At the ML-DFT (r2SCAN) level, Ir2U2Ca (space group I4/mmm) shows a maximum plasma energy ħω_p of 2.35 eV.
At the ML-DFT (r2SCAN) level, Pt3Ir3SrBa2Cl6 (space group Immm) shows a maximum plasma energy ħω_p of 3.36 eV.
At the ML-DFT (r2SCAN) level, AuMoNb2 (space group P4/mmm) shows a maximum plasma energy ħω_p of 5.32 eV.
According to ML-DFT (r2SCAN), Sn6Rh5Zr7Ge3 (space group P-6) has a maximum plasma energy ħω_p of 3.07 eV.
According to ML-DFT (r2SCAN), Pd5Mn4Y (space group Pmmm) has a maximum plasma energy ħω_p of 3.21 eV.
According to ML-r²SCAN+rVV10, Au4Hg3Ag3NiSr10 (space group P4/mmm) has a maximum plasma energy ħω_p of 4.24 eV.
According to ML-DFT (r2SCAN), InNi2Y2 (space group P4/mbm) has a maximum plasma energy ħω_p of 4.33 eV.
According to ML-DFT (r2SCAN), In3AgMg4 (space group Pmma) has a maximum plasma energy ħω_p of 7.50 eV.
According to ML-DFT (r2SCAN), Ag14Ga9Mg21Y22Ba (space group P-31m) has a maximum plasma energy ħω_p of 2.38 eV.
According to ML-DFT (r2SCAN), SnLa5Ge2 (space group I4/mcm) has a maximum plasma energy ħω_p of 1.70 eV.
According to ML-DFT (r2SCAN), Ag3Ga2Zn2Mg2 (space group C2/c) has a maximum plasma energy ħω_p of 6.61 eV.
At the ML-DFT (r2SCAN) level, Ga2LaV (space group P4/mmm) shows a maximum plasma energy ħω_p of 3.32 eV.
According to ML-DFT (r2SCAN), HfAu6Al5 (space group Cmmm) has a maximum plasma energy ħω_p of 5.58 eV.
At the ML-DFT (r2SCAN) level, NbY2Ga (space group Ama2) shows a maximum plasma energy ħω_p of 2.47 eV.
According to ML-DFT (r2SCAN), Ti3Sn2Al (space group P4/mmm) has a maximum plasma energy ħω_p of 3.98 eV.
At the ML-DFT (r2SCAN) level, Gd2Pd4As3 (space group I-4m2) shows a maximum plasma energy ħω_p of 3.14 eV.